A fitted model's guesses

With ML-HSE, we obtain for Ca3Ce2NpN6 (C2/m) a predicted bandgap energy of 1.5 eV.
With ML-HSE, we obtain for SrZnMo2O8 (I-4m2) a predicted bandgap energy of 5.1 eV.